Estimated by a model fitted to DFT

Calculations on Pt(111) in contact with Ta-terminated tungsten carbide-type TaN(10−11) with estimated r2SCAN+rVV10 (remark: this method has passed no lab check, and failed one on pairs that react) yield a work of separation of 5.31 J/m². Calculations on Pd(001) in contact with Si-terminated RuSi(111) with estimated r2SCAN+rVV10 (remark: this method has passed no lab check, and failed one on pairs that react) yield a work of separation of 4.29 J/m². With estimated r2SCAN+rVV10, we obtain for YIr<sub>2</sub>(111) grown on AgAlTe<sub>2</sub>(110) (remark: this method failed a lab check: work of separation) a work of separation of 1.99 J/m². With estimated r2SCAN+rVV10, we obtain for Mo<sub>2</sub>GaC(0001) grown on ThN(111) a work of separation of 3.67 J/m².